Rough figures, taken from calculations and perturbed at random

approximate HSE06 gives the C_O-Hf_Si complex in α-quartz SiO2 [P3221] (remark: C_O–Hf_Si(-1) has rearranged away from the named sites; C_O–Hf_Si(-2) has rearranged away from the named sites) a ε(-1/-2) referenced to the valence band edge of 4.92 eV.
approximate HSE06 predicts that the Cl_C-Ti_Si pair in 4H-SiC has a binding energy (positive if they attract) (Cl_C(+3) + Ti_Si(0) → Cl_C–Ti_Si(+3)) of 1.23 eV.
approximate HSE06 gives a single C atom replacing N in the first coordination shell of one C atom in place of a host N atom in sinoite (Si2N2O) a ε(-1/-2) referenced to the valence band edge of 4.05 eV.
approximate HSE06 predicts that the Al vacancy immediately neighbouring Sc at a site normally held by Al in wurtzite AlN (remark: Sc_Al–v_Al can rearrange into a lower defect) has a transition level below conduction band (-1/-2) of 3.16 eV.
approximate HSE06 gives a complex of substitutional F on the O sublattice and Sn in place of one Hf atom in monoclinic HfO2 a charge-neutral pair binding energy of 0.63 eV.
approximate HSE06 predicts that Al_Si–V_Si pair, q = -1 in silicon (remark: In r2SCAN, at the lowest form, the triplet lies only +0.06 eV from the closed shell before it relaxes, and it has a path only in the smaller cell) has a migration barrier (in all three dimensions) of 1.71 eV.
approximate HSE06 predicts that substitutional Ge on the Ga site in the first coordination shell of one Mg atom in place of a host Ga atom in wurtzite GaN has a pair binding energy (Ge_Ga(+1) + Mg_Ga(-1) → Ge_Ga–Mg_Ga(0)) of 1.09 eV.
approximate HSE06 predicts that a V_Al vacancy beside substitutional C on the Al sublattice in α-Al2O3 (remark: the host may rearrange around C_Al–v_Al(-7); C_Al–v_Al(-7) may not be converged; the host may rearrange around C_Al(-3); v_Al can rearrange into a lower defect) has a binding energy of the pair in charge state -7 of -1.87 eV.
approximate HSE06 gives the Ca_Zr-Ta_Zr complex in monoclinic ZrO2 [P21/c] (remark: the host may rearrange around Ca_Zr–Ta_Zr(+1); the host may rearrange around Ca_Zr(0)) a fixed-charge binding energy for Ca_Zr(0) + Ta_Zr(+1) → Ca_Zr–Ta_Zr(+1) of 0.04 eV.
approximate HSE06 gives a nearest-neighbor pair of a missing O atom and Sc in place of one Hf atom in Hf0.5Zr0.5O2 in hafnia's polar orthorhombic form, with Hf and Zr in alternate (001) planes an equilibrium binding energy at mid-gap of 0.48 eV.
approximate HSE06 gives the B_Mg-V_Mg pair in B1 MgO a E_B (neutral) of 6.44 eV.
approximate HSE06 gives interstitial H immediately neighbouring a single Ti atom replacing In in cubic In2O3 a binding energy (positive if they attract) (Fermi level at the host's own trapped hole's level) of -0.29 eV.
approximate HSE06 predicts that the first-neighbour pair formed by the Ge vacancy and a single Sb atom replacing Ge in rutile GeO2 (remark: the host may rearrange around Sb_Ge–v_Ge(+1); the host may rearrange around Sb_Ge–v_Ge(0)) has a ε(+1/0) above the valence band maximum of 1.38 eV.
approximate HSE06 predicts that Ga on Ge's site next to Si on Ge's site in diamond-cubic Ge [Fd-3m] has a neutral complex dissociation energy of 0.15 eV.
approximate HSE06 gives the nearest-neighbour configuration of Na substituting for Zn and an empty Zn lattice site in B4 ZnO (remark: the host may rearrange around Na_Zn–v_Zn(0)) a ε(0/-2) − E_V of 0.93 eV.
approximate HSE06 gives the Be_Ga-Li_i pair in β-Ga2O3 a ε(+1/0) referenced to the valence band edge of 1.01 eV.
approximate HSE06 gives C replacing a B atom paired with a C_B substitution in BN [F-43m] (remark: some electrons of C_B–C_B(-4) may be the host's own; C_B–C_B(-4) may not be converged) a transition level below conduction band (0/-4) of 0.02 eV.
approximate HSE06 predicts that a nearest-neighbor pair of Y substituting for Hf and substitutional P on the Si sublattice in HfSiO4 [I41/amd] has a ε(0/-2) above the valence band maximum of 5.24 eV.
approximate HSE06 gives N on O's site next to a vacancy of O in cubic Y2O3 [Ia-3] a defect-pair binding energy for N_O(+2) + v_O(+2) → N_O–v_O(+4) of -0.37 eV.
approximate HSE06 gives Re on the W sublattice in the first coordination shell of one O atom in place of a host Se atom in bulk 2H-WSe2 (remark: the donor level of Re_W is probably too deep) a binding energy (positive if they attract) (O_Se(0) + Re_W(-1) → O_Se–Re_W(-1)) of -0.1 eV.
approximate HSE06 gives a N atom occupying an O site beside Mg substituting for Al in rhombohedral LaAlO3 a defect-pair binding energy for Mg_Al(-1) + N_O(+4) → Mg_Al–N_O(+3) of 1.18 eV.
approximate r2SCAN predicts that Pd on interstitial sites in charge state 0 in bulk 2H-MoS2 has a kinetic barrier to long-range diffusion (within the (0 0 1) plane) of 0.67 eV.
approximate HSE06 gives interstitial Cl [-1] in In0.5Ga0.5As, with In and Ga in alternate (001) planes (the real alloy is mostly random) (remark: The lowest form's or the saddle's largest moves, in the smaller cell and then in HSE06, add up to over 0.8 Å, so HSE06's value is less sure) a migration energy (within the (0 0 1) plane) of 1.05 eV.